Predictions of a model fitted to DFT for real and hypothetical materials (not simulated directly).

With ML-r2SCAN with HSE06 band edges, we obtain for Ta vacancy in Ca2TaN3 [C2/c] (remark: further charges may be stable) a transition level above valence band (0/-1) of 2.09 eV. Calculations on substitutional Al on the Ga site in Ga16BiAs15 [I-43m] with ML-HSE06 (remark: further charges may be stable) yield a transition level above valence band (0/-1) of 1.45 eV. Calculations on substitutional Sc on the Be site in CaY5Be4P8ON21 [Cm] with ML-r2SCAN (remark: further charges may be stable) yield a transition level above valence band (0/-1) of 3.74 eV. Calculations on substitutional S on the Cl site in WO2Cl2 [Pmc21] with ML-r2SCAN+rVV10 with HSE06 band edges (remark: further charges may be stable) yield a transition level above valence band (0/-1) of 2.29 eV. With ML-r2SCAN+rVV10 with HSE06 band edges, we obtain for a Si self-interstitial in olivine-type Ca2SiSe4 (remark: further charges may be stable) a transition level above valence band (0/-1) of 2.43 eV. With ML-HSE06, we obtain for an O monovacancy in Li7Dy7Hg2WO18 [P21] (remark: further charges may be stable; 4f levels left out) a transition level above valence band (0/-1) of 2.19 eV. With ML-HSE06, we obtain for substitutional Rh on the Sc site in rhombohedral ScF3 [R-3c] (remark: further charges may be stable) a transition level above valence band (0/-1) of 6.04 eV. With ML-r2SCAN with HSE06 band edges, we obtain for V on Hf's site in HfO2 [Pca21] (remark: further charges may be stable) a transition level above valence band (0/-1) of 2.72 eV. Calculations on substitutional Mg on the In site in InNbO4 [P2/c] with ML-r2SCAN with HSE06 band edges (remark: further charges may be stable) yield a transition level above valence band (0/-1) of 0.99 eV. Calculations on substitutional Cl on the O site in TeO2 [Fdd2] with ML-r2SCAN with HSE06 band edges (remark: further charges may be stable) yield a transition level above valence band (0/-1) of 3.00 eV. Calculations on Pb vacancy in Li2Pb3NpS6 [C2/m] with ML-r2SCAN with HSE06 band edges (remark: further charges may be stable) yield a transition level above valence band (0/-1) of 0.18 eV. With ML-HSE06, we obtain for Se on P's site in FeP4 [P21/c] (remark: further charges may be stable) a transition level above valence band (0/-1) of 1.96 eV.